Estimated by a model fitted to DFT

HfO2 (Pca21), tin atom occupying a hafnium site beside substitutional boron on the hafnium sublattice by estimated HSE06 -> stabilization energy of the pair in B_Hf(-1) + Sn_Hf(0) → B_Hf–Sn_Hf(-1) 0.36 eV
zinc-blende SiGe, Al_Si-Ni_i complex, an ordered alloy by estimated HSE06 -> binding energy of the pair in charge state -1 0.16 eV
cubic Y2O3, S_O-H_i pair by estimated HSE06 -> pair binding energy (S_O(+2) + H_i(+1) → S_O–H_i(+3)) -0.19 eV
rhombohedral LaAlO3, Sn on Al's site next to Ti on La's site by ML-predicted HSE06 (remark: shallow levels aren't counted) -> ε(0/-1) above the valence band maximum 4.94 eV
InGaZnO4 (P2/m), Ba_Zn-Ti_In pair, an ordered alloy by ML-HSE06 (remark: shallow levels aren't counted) -> thermodynamic +2/+1 level above the valence band 0.28 eV
HfZrO4 (Pc), N atom occupying an O site beside substitutional C on the Zr sublattice, an ordered alloy by ML-predicted HSE06 (remark: shallow levels aren't counted) -> transition level above valence band (+7/+5) 0.8 eV
β-Si3N4, Sr-on-Si substitution immediately neighbouring a vacancy on the Si sublattice by ML-estimated HSE06 (remark: shallow levels aren't counted) -> transition level above valence band (+2/+1) 0.07 eV
4H-SiC, Pt_C-Cu_i complex by ML-estimated HSE06 (remark: shallow levels aren't counted) -> +3/+2 ionization level above the VBM 0.24 eV
CdTe (F-43m), Ru_i^+3, zinc-blende by estimated HSE06 -> long-range migration barrier 1.07 eV
β-Ga2O3 (C2/m), complex of a N_O substitution and niobium on the gallium site by ML-HSE06 -> binding energy (positive if they attract) (Fermi level at mid-gap) 1.05 eV
hexagonal GaN, Mn_i interstitial paired with a Na atom at an interstitial site by ML-predicted HSE06 (remark: shallow levels aren't counted) -> ε(+2/+1) referenced to the valence band edge 1.9 eV
zinc-blende ZnTe, Co_i(-1) by ML-predicted r2SCAN -> kinetic barrier to long-range diffusion 0.55 eV